Surrogate-model predictions

* HfO2 (Pca21, No. 29), As–Ba complex (As(Hf)–Ba(Hf)): ML-HSE06 binding energy of the complex (positive = bound) for (As(Hf)–Ba(Hf))′′′′′ from As(Hf)′′′ + Ba(Hf)′′ -0.27 eV
* cassiterite (SnO2), Ba–Co complex (Ba(Sn)–Co(i)): surrogate HSE06 binding energy of the complex (positive = bound) for (Ba(Sn)–Co(i))^••• from Ba(Sn)^× + Co(i)^••• 1.07 eV